Within ML-HSE06, orthorhombic SnLa₂Se (space group Pmmn, no. 59) is found to have a predicted bandgap of 0.00 eV. monoclinic Mn₂TiSr₆Ge₃O₁₆ (space group C2/m, no. 12) was studied in ML-HSE06, where its predicted bandgap equals 2.69 eV.